Values estimated by a neural network for known or invented materials:

Compound & Method & Remark & Result \\
\hline
ZrO$_2$ covered by crystalline TaWN$_2$ & ML-DFT-r2SCAN & a learned potential made the glass; this method failed a lab check & WF_eff 4.4 eV \\
amorphous Hf0.7Ti0.3O2 on monolayer WS2 & ML-r2SCAN with hybrid band edges & a learned potential made the glass; this method failed a lab check & conduction-edge offset (Hf$_{0.7}$Ti$_{0.3}$O$_2$ relative to WS$_2$) 1.1 eV \\